Machine-learning estimates, not calculations

When the Ge-on-Zr substitution and the Be_i defect on neighbouring sites in monoclinic ZrO2 is calculated with ML-predicted HSE06, the binding energy (positive if they attract) (Ge_Zr(-2) + Be_i(+2) → Ge_Zr–Be_i(0)) is 1.85 eV.
When the Re_Ga-Li_i pair in β-Ga2O3 is calculated with estimated HSE06, the energy gain upon Re_Ga(+3) + Li_i(+1) → Re_Ga–Li_i(+4) is -1.1 eV.